Pr2Al2CuIr2 (P4/mbm) by ML-r²SCAN (remark: 4f moments left out) → lowest energy among non-FM spin configurations, referenced to FM 1 meV per magnetic atom
MoNiO3 (C2/c) by ML-r2SCAN+U → lowest energy among non-FM spin configurations, referenced to FM -39 meV per magnetic atom
O5 V1 Y2 (Pnma) by ML-HSE06 → lowest energy among non-FM spin configurations, referenced to FM -2 meV per magnetic atom
ordered LaIr2As0.5P1.5 (P-4m2) by ML-r²SCAN → lowest energy among non-FM spin configurations, referenced to FM 2 meV per magnetic atom